Surrogate-model predictions

crystal & functional & remark & result \\
\hline
Zr$_{2}$InN(0001)/HfSiO$_{4}$(100) junction & ML-r2SCAN+rVV10 & this method failed a lab check: work of separation & ideal work of separation (W$_{sep}$) 2 J/m² \\
HoHg(110)/V$_{2}$C(110) junction & ML-r2SCAN+rVV10 & - & ideal work of separation (W$_{sep}$) 3.3 J/m² \\
RuAl(100)/KO(010) junction & ML-r2SCAN+rVV10 & this method failed a lab check: work of separation & ideal work of separation (W$_{sep}$) 1.4 J/m² \\
Im-3m Mo(100) on I-42d AgGaS2(110) & ML-r2SCAN+rVV10 & this method failed a lab check: work of separation & ideal work of separation (W$_{sep}$) 2.9 J/m² \\
TaB$_{2}$(0001)/Ti$_{3}$O(10$\bar{1}$1) junction & ML-r2SCAN+rVV10 & - & ideal work of separation (W$_{sep}$) 6.2 J/m² \\
GdSb(100)/TiB$_{2}$(10$\bar{1}$2) junction & ML-r2SCAN+rVV10 & - & ideal work of separation (W$_{sep}$) 2.5 J/m² \\
TaNi$_{3}$(010)/GdVO$_{4}$(110) junction & ML-r2SCAN+rVV10 & this method failed a lab check: work of separation & ideal work of separation (W$_{sep}$) 1.8 J/m² \\
P-421c Pd4Se(100) on C2/m Ga2O3(100) & ML-r2SCAN+rVV10 & this method failed a lab check: work of separation & ideal work of separation (W$_{sep}$) 1.1 J/m² \\
C2/m Gd3BiO3(20-1) on R-3m CdCl2(0001) & ML-r2SCAN+rVV10 & - & ideal work of separation (W$_{sep}$) 1.1 J/m² \\
HfRu(100)/Hf$_{2}$N$_{2}$S(01$\bar{1}$1) junction & ML-r2SCAN+rVV10 & this method failed a lab check: work of separation & ideal work of separation (W$_{sep}$) 2.4 J/m² \\
I4/m Hf5Te4(110) on P63/mmc InSe(0001) & ML-r2SCAN+rVV10 & this method failed a lab check: work of separation & ideal work of separation (W$_{sep}$) 0.5 J/m² \\
CaF$_{2}$(111)/SrCaSn(001) junction & ML-r2SCAN+rVV10 & - & ideal work of separation (W$_{sep}$) 0.5 J/m² \\
Cmcm ZrSi2(010) on P4/mbm YB4(001) & ML-r2SCAN+rVV10 & - & ideal work of separation (W$_{sep}$) 4.6 J/m² \\
V$_{3}$Sb(111)/W$_{2}$C(101) junction & ML-r2SCAN+rVV10 & - & ideal work of separation (W$_{sep}$) 5.4 J/m² \\
VNi$_{3}$(001)/TaSe$_{3}$(001) junction & ML-r2SCAN+rVV10 & - & ideal work of separation (W$_{sep}$) 2.2 J/m² \\
Pt(100)/TiO(20$\bar{1}$) junction & ML-r2SCAN+rVV10 & - & ideal work of separation (W$_{sep}$) 4.4 J/m² \\
Pm-3m Cu3Au(100) on Fm-3m SnTe(111) & ML-r2SCAN+rVV10 & this method failed a lab check: work of separation & ideal work of separation (W$_{sep}$) 1.4 J/m² \\
Yb(111)/Ga(001) junction & ML-r2SCAN+rVV10 & - & ideal work of separation (W$_{sep}$) 2 J/m² \\
La(001) coating on Al-terminated Ti$_{3}$AlC$_{2}$(0001) & ML-r2SCAN+rVV10 & this method has passed no lab check, and failed one on pairs that react & separation work 2.2 J/m² \\
Pd$_{3}$S(110)/In(001) junction & ML-r2SCAN+rVV10 & - & ideal work of separation (W$_{sep}$) 2.7 J/m² \\
Fm-3m Ag(100) on P63/mmc WSe2(0001) & ML-r2SCAN+rVV10 & this method failed a lab check: work of separation & ideal work of separation (W$_{sep}$) 0.8 J/m² \\
Pnnm FeAs2(001) on Pmc21 AlInN2(100) [wurtzite (11-20)] & ML-r2SCAN+rVV10 & - & ideal work of separation (W$_{sep}$) 2.2 J/m² \\
RbHoS$_{2}$(0001)/CaSb$_{2}$O$_{6}$(10$\bar{1}$1) junction & ML-r2SCAN+rVV10 & - & ideal work of separation (W$_{sep}$) 0.4 J/m² \\
NbC(100)/Ni$_{3}$Sn$_{4}$(20$\bar{1}$) junction & ML-r2SCAN+rVV10 & - & ideal work of separation (W$_{sep}$) 1.7 J/m² \\
Mn$_{5}$Ge$_{3}$(10$\bar{1}$0)/NaBr(110) junction & ML-r2SCAN+rVV10 & this method failed a lab check: work of separation & ideal work of separation (W$_{sep}$) 0.5 J/m² \\
Pnma ZrGe(110) on R32 Ni3S2(01-12) & ML-r2SCAN+rVV10 & - & ideal work of separation (W$_{sep}$) 3.1 J/m² \\
tetragonal ZrO$_{2}$(100)/LuNbO$_{4}$(010) junction & ML-r2SCAN+rVV10 & - & ideal work of separation (W$_{sep}$) 1.2 J/m² \\
R-3 ZnTiO3(0001) on R-3m RbSmSe2(0001) & ML-r2SCAN+rVV10 & - & ideal work of separation (W$_{sep}$) 0.5 J/m² \\
Mg(0001)/Zr$_{2}$Si(101) junction & ML-r2SCAN+rVV10 & - & ideal work of separation (W$_{sep}$) 1.9 J/m² \\
ZrRh$_{3}$(110)/ScGe(010) junction & ML-r2SCAN+rVV10 & - & ideal work of separation (W$_{sep}$) 4.2 J/m² \\
triclinic HfZrO$_{4}$(001) [baddeleyite (001)]/Y$_{2}$Ti$_{2}$O$_{7}$(100) junction & ML-r2SCAN+rVV10 & - & ideal work of separation (W$_{sep}$) 2.1 J/m² \\
Cr(110) coating on TaB(111) & ML-r2SCAN+rVV10 & this method has passed no lab check, and failed one on pairs that react & separation work 4.4 J/m² \\